Estimates, from a fitted model

Columns: ML-estimated elastic constant C33 [gigapascals]; ML-estimated mean atomic volume [Å³ per atom]
V3Te3In: 100 22.9
Se0.97S0.03: 74 27.7
Ni0.75Zn0.25F2: 190 11.11
Ce0.99Sm0.01RhIn5: 140 23.3
LuI0.92Cl0.08O4: 120 14.76
Pd0.8Si0.2O2: 290 10.43
CdClF10Ga3: 80 13.94
Gd0.5Yb0.5: 35 38.3
HfYbB6: 360 10.23
Co4Fe2Ge6Sc: 340 13.45
Al0.21Gd0.79N: 290 14.28
B6CrO18ScSr6: 200 11.97
Al2As2Gd2O11: 260 11.73
ZrNdO3: 280 13.54
Ca5As0.8P2.2O12F: 190 12.66
Se0.12Te0.88: 70 32.6
AsGaS4: 43 23.6
YNi2B2Sn: 230 13.43
K3LiCr2O8: 56 15.73
AgAlO8Rh4: 270 10.96
CoGe2: 270 14.39
NdS2Tl: 79 27.3
CuIrO2 [R-3m, rhombohedral]: 390 12.05
AsTe3Tl3 [R3m, rhombohedral]: 30 32.5